Estimated by a model fitted to DFT

compound & symmetry & case & method & remark & result \\
\hline
4H-SiC & - & nearest-neighbor pair of a K_i interstitial and a Fe interstitial & ML-estimated HSE06 & shallow levels aren't counted & +2/+1 thermodynamic level (from VBM) 1.59 eV \\
In0.5Ga0.5As, with In and Ga in alternate (001) planes (the real alloy is mostly random) & - & C substituting for In next to a Sn_Ga substitution & surrogate HSE06 & shallow levels aren't counted & +1/0 ionization level above the VBM 0.56 eV \\
rutile SnO2 & P42/mnm & single C atom replacing Sn adjacent to C substituting for O & ML-estimated HSE06 & shallow levels aren't counted & (+2/0) level measured from the valence band maximum 2.8 eV \\
silicon & - & Mn interstitial in the first coordination shell of the Br-on-Si substitution & estimated HSE06 & shallow levels aren't counted & transition level above valence band (+1/0) 0.79 eV \\
baddeleyite (ZrO2) & - & complex of a single Sn atom replacing Zr and the Al_Zr substitutional defect at nearest-neighbour separation & estimated HSE06 & shallow levels aren't counted & transition level for -1/-3 relative to the VBM 4.21 eV \\
rutile GeO2 & - & F interstitial with the Cd-on-Ge substitution as its nearest neighbour & surrogate HSE06 & shallow levels aren't counted & -1/-2 thermodynamic level (from VBM) 1.53 eV \\
2H-MoS2 & P63/mmc & Ag_Mo-Lu_Mo complex & estimated HSE06 & shallow levels aren't counted & energy of the -1/-2 transition above the valence band top 0.76 eV \\
alpha-Al2O3 & R-3c & substitutional Si on the Al site next to Re at a site normally held by Al & estimated HSE06 & shallow levels aren't counted & transition level above valence band (-2/-3) 7.68 eV \\
HfZrO4 & Pc & vacancy of Hf next to interstitial O, an ordered alloy & estimated HSE06 & shallow levels aren't counted & ε(0/-1) above the valence band maximum 1.83 eV \\
sinoite (Si2N2O) & - & Nb_Si-Ni_i pair & surrogate HSE06 & shallow levels aren't counted & -1/-3 charge-state transition energy above the VBM 6.49 eV \\
polar orthorhombic HfO2 & - & Be interstitial as a nearest neighbour of the Lu_Hf substitutional defect & ML-predicted HSE06 & shallow levels aren't counted & +2/+1 level relative to the VBM 0.29 eV \\
tetragonal SnO & - & Al on Sn's site next to Si on Sn's site & ML-predicted HSE06 & shallow levels aren't counted & ε(0/-1) referenced to the valence band edge 0.37 eV \\
crystalline InGaZnO4, with Ga and Zn ordered in rows & - & Ca on In's site next to Mn on In's site & ML-predicted HSE06 & shallow levels aren't counted & ε(0/-1) referenced to the valence band edge 1.35 eV \\
2H-WSe2 & - & first-neighbour pair formed by Be at a site normally held by W and Ga substituting for W & estimated HSE06 & shallow levels aren't counted & E(-1/-2) − E_VBM 0.61 eV \\
α-quartz SiO2 & - & one H atom in an interstitial position paired with the Na-on-Si substitution at nearest-neighbour distance & ML-HSE06 & shallow levels aren't counted & +2/+1 thermodynamic level (from VBM) 0.33 eV \\
zinc-blende SiGe & - & Sn-on-Si substitution with a single Br atom replacing Ge as its nearest neighbour, an ordered alloy & surrogate HSE06 & shallow levels aren't counted & +3/+2 level relative to the VBM 0.21 eV \\
zircon, ZrSiO4 & - & nearest-neighbor pair of chlorine at an oxygen site and arsenic on the oxygen site & ML-estimated HSE06 & shallow levels aren't counted & +6/+4 charge-state transition energy above the VBM 0.64 eV \\
wurtzite ZnO & - & Cd_Zn-Sn_Zn pair & surrogate HSE06 & shallow levels aren't counted & position of the +2/+1 level above the VBM 2.32 eV \\
wurtzite GaN & P63mc & In on Ga's site next to a vacancy of Ga & ML-estimated HSE06 & shallow levels aren't counted & transition level above valence band (-2/-3) 2.25 eV \\
zinc-blende GaAs & F-43m & Li_Ga-H_i pair & ML-HSE06 & shallow levels aren't counted & 0/-1 level relative to the VBM 0.02 eV \\
hexagonal La2O3 & P-3m1 & nearest-neighbour pair of one F atom in an interstitial position and N at a site normally held by O & ML-HSE06 & shallow levels aren't counted & ε(+2/+1) above the valence band maximum 1.97 eV \\
cubic Sc2O3 & Ia-3 & magnesium replacing a scandium atom next to a F_i interstitial & ML-estimated HSE06 & shallow levels aren't counted & transition level above valence band (0/-1) 1.57 eV \\
rhombohedral perovskite LaAlO3 & - & Ga_La substitutional defect paired with a single Fe interstitial at nearest-neighbour distance & estimated HSE06 & shallow levels aren't counted & thermodynamic -1/-2 level above the valence band 4.62 eV \\
β-Si3N4 & P63/m & Te at a N site next to an O atom at an interstitial site & surrogate HSE06 & shallow levels aren't counted & energy of the +2/+1 transition above the valence band top 0.52 eV \\
wurtzite AlN & - & Na_Al-Y_Al pair & surrogate HSE06 & shallow levels aren't counted & thermodynamic +1/0 level above the valence band 0.5 eV \\
bromellite (BeO) & - & nearest-neighbour configuration of substitutional Ni on the Be site and Fe occupying one Be site & ML-HSE06 & shallow levels aren't counted & ε(-1/-2) referenced to the valence band edge 7.1 eV \\
bixbyite Y2O3 & - & 1NN complex of the Lu_Y substitutional defect with Nb at a site normally held by Y & surrogate HSE06 & shallow levels aren't counted & transition level above valence band (+2/+1) 3.51 eV \\
hafnon, HfSiO4 & - & P occupying one Si site adjacent to a single F atom replacing O & surrogate HSE06 & shallow levels aren't counted & ε(-2/-4) above the valence band maximum 6.45 eV \\
hexagonal BN & - & one Si atom in place of a host B atom directly beside one Mn atom in an interstitial position & estimated HSE06 & shallow levels aren't counted & transition level above valence band (0/-1) 5.08 eV \\
sphalerite ZnSe & - & nearest-neighbour configuration of interstitial Li and the Be interstitial & estimated HSE06 & shallow levels aren't counted & thermodynamic +3/+1 level above the valence band 1.54 eV \\
fluorite CaF2 & - & substitutional W on the Ca sublattice beside Te at a F site & ML-predicted HSE06 & shallow levels aren't counted & transition level above valence band (-1/-2) 8.55 eV \\
MgO & Fm-3m & Sc at a Mg site paired with an extra, interstitial H atom & surrogate HSE06 & shallow levels aren't counted & position of the +2/0 level above the VBM 4.06 eV \\